Formula; Functional; Remark; Electron barrier [eV]
monoclinic NbAs2(20-1) contact on VTe2(0001) [P63/mmc]; ML-r2SCAN+rVV10 with HSE06 band edges; this method failed a lab check; 0.44
P63/mmc Ti3Al(0001) on Fm-3m Rb2Se(110), fit 2; ML-r2SCAN+rVV10 with HSE06 band edges; this method failed a lab check; 0.01
bct In(101) contact on cubic ScPtSb(110); ML-r2SCAN+rVV10 with HSE06 band edges; this method failed a lab check; 0.81
Pm-3m ThRh3(100) on R-3m Cs2O(0001); ML-r2SCAN+rVV10 with HSE06 band edges; this method failed a lab check; 1.62
orthorhombic NiSi(001) contact on monoclinic Cu2SnS3(010); ML-r2SCAN+rVV10 with HSE06 band edges; this method failed a lab check; -0.01
cubic Mo3Ga(100) contact on anti-Ruddlesden-Popper Na4OI2(001), coincidence cell 2; ML-r2SCAN+rVV10 with HSE06 band edges; this method failed a lab check; 1.17
face-centered cubic Au(111) contact on tetragonal TeO2(110); ML-r2SCAN+rVV10 with HSE06 band edges; this method failed a lab check; 2.25
tetragonal Ti5Te4(110) contact on orthorhombic Si2N2O(010), coincidence cell 2; ML-r2SCAN+rVV10 with HSE06 band edges; this method failed a lab check; 3.71
Fm-3m TiN(100) on Pna21 ZnCl2(010); ML-r2SCAN+rVV10 with HSE06 band edges; this method failed a lab check; 1.24
orthorhombic SrSn(010) contact on antifluorite K2S(111); ML-r2SCAN+rVV10 with HSE06 band edges; this method failed a lab check; 0.14
P42/mnm IrO2(100) on Pnma YScO3(001); ML-r2SCAN+rVV10 with HSE06 band edges; this method failed a lab check; 3.63
body-centered cubic Na(110) contact on perovskite ErFeO3(110); ML-r2SCAN+rVV10 with HSE06 band edges; "this method failed a lab check; 4f levels left out"; 0.90
cubic NbC(100) contact on orthorhombic RuGa2(010); ML-r2SCAN+rVV10 with HSE06 band edges; this method failed a lab check; 0.76
rhombohedral SrSn2As2(0001) contact on cubic BP(110); ML-r2SCAN+rVV10 with HSE06 band edges; this method failed a lab check; 1.01
TaN(10-10) [P-62m] contact on B3 AlSb(110); ML-r2SCAN+rVV10 with HSE06 band edges; this method failed a lab check; 1.00
Fm-3m LaS(100) on P42/nmc ZrO2(001); ML-r2SCAN+rVV10 with HSE06 band edges; this method failed a lab check; 0.63
hexagonal Ti2AlC(0001) contact on orthorhombic As2Te3(100); ML-r2SCAN+rVV10 with HSE06 band edges; this method failed a lab check; 0.36
hexagonal V2AlC(0001) contact on monoclinic As2Te3(001); ML-r2SCAN+rVV10 with HSE06 band edges; this method failed a lab check; 0.04
orthorhombic BaPd(010) contact on orthorhombic perovskite YScO3(100); ML-r2SCAN+rVV10 with HSE06 band edges; this method failed a lab check; 1.94
C15 PrPt2(111) contact on M-fergusonite PrNbO4(010), coincidence cell 3; ML-r2SCAN+rVV10 with HSE06 band edges; "this method failed a lab check; 4f levels left out"; 0.81
orthorhombic TiSi(001) contact on cubic InAs(100); ML-r2SCAN+rVV10 with HSE06 band edges; this method failed a lab check; -0.18
Pm-3m NiAl(111) on P-3m1 BaMg2As2(0001); ML-r2SCAN+rVV10 with HSE06 band edges; this method failed a lab check; 0.47
hexagonal Hf(0001) contact on cubic CaO(100); ML-r2SCAN+rVV10 with HSE06 band edges; this method failed a lab check; 0.88
hexagonal TiSe(10-10) contact on monoclinic In2Ge2O7(010), coincidence cell 2; ML-r2SCAN+rVV10 with HSE06 band edges; this method failed a lab check; 0.10
fcc Cu(110) contact on stannite-type Cu2CdGeTe4(001); ML-r2SCAN+rVV10 with HSE06 band edges; this method failed a lab check; 0.18
Pbcn W2C(111) on Fm-3m NaCl(100); ML-r2SCAN+rVV10 with HSE06 band edges; this method failed a lab check; 1.74
B2 HoHg(110) contact on cubic AlP(110); ML-r2SCAN+rVV10 with HSE06 band edges; "this method failed a lab check; 4f levels left out"; 0.45
rhombohedral Ni3C(01-12) contact on cubic InSb(111)A; ML-r2SCAN+rVV10 with HSE06 band edges; this method failed a lab check; -0.04
hexagonal Re(10-10) contact on rhombohedral CaPdF6(11-20); ML-r2SCAN+rVV10 with HSE06 band edges; this method failed a lab check; 0.82
tetragonal TiGa3(001) contact on cubic PbS(100); ML-r2SCAN+rVV10 with HSE06 band edges; this method failed a lab check; -0.17
P-31m Ta2N(10-10) on Pna21 MgGeN2(010); ML-r2SCAN+rVV10 with HSE06 band edges; this method failed a lab check; 1.56
R32 Ni3Se2(10-11) on C2/m In2Si2O7(010); ML-r2SCAN+rVV10 with HSE06 band edges; this method failed a lab check; 1.82